These calculated values have been blurred a little, so none is exact

approximate r2SCAN gives diffusion of the Ge_Ti-Vac_Ti complex in rutile TiO₂ (q=-4) a migration barrier Em in the [0 0 1] direction of 2.07 eV.
approximate r2SCAN predicts that N migration by the interstitial mechanism in ZrO2 (P21/c) (monoclinic, charge +3) has a migration energy barrier Em parallel to the (1 0 0) plane of 1.68 eV.
approximate r2SCAN predicts that interstitial cobalt diffusion in 3C-SiC (q=0, unpaired electrons: 1) has a 3D migration barrier of 2.23 eV.
approximate HSE06 gives interstitial sodium diffusion in rutile GeO₂ (q=+1) a migration barrier Em in the [0 0 1] direction of 0.28 eV.